Estimates, from a fitted model

# ML-estimated average atomic volume [Å^3]; ML-estimated thermal conductivity [W/(m K)]
SnCoY is 20 2.85
LaAs3O9 is 13.6 3.07
Co2H5C3N2F9 is 11.3 1.50
C2SeNOF is 16.3 1.89
K4As4H7Ru2O18 is 12.9 1.73
PtCs3Br5 is 39 0.463
SnAsS is 24 1.64
Hg5Bi3BrO9 is 17.9 0.77
In3Ge5N9O is 13.1 13.5
Zn2Ba2P3 is 25 1.50
MoTlO5PCl is 17.0 2.00
NiRbI3 is 35 0.67
Ni5Ge2 (C2) is 11.7 14.7
Er2CaTe4 is 33 1.31
K2.8Ag0.2FeSe3 is 31 1.00
Zn3ScB3O9 is 10.1 4.74
GeP2S8N2 is 24 2.47
Sn6FeKCs2P6 is 29 1.22
Ba4Ta2MoO12 is 14.5 1.37
CrAlSO6 is 11.5 6.0
Ag2ZrCl2Se2O6 is 16.5 0.73
MnSr2Si2ClO7 is 14.5 2.02
PdYRbO3 is 15.5 3.19
CuPr2KS4 (Cmcm) is 24 1.42
Os3Nd6Li4O21 is 12.1 1.97
Ba2H2Nb2O7 is 13.3 2.45
Cs2H4RuSCl5O3 (P21/c) is 20 0.83
Cu2SnTe2Se is 26 1.61
Pt4Tb4K5O16F is 14.7 2.20
SmPdCu4 (F-43m) is 15.1 36.1
Tl2B2Cl2O5 is 16.4 1.73
MnSe2Cl is 25 1.60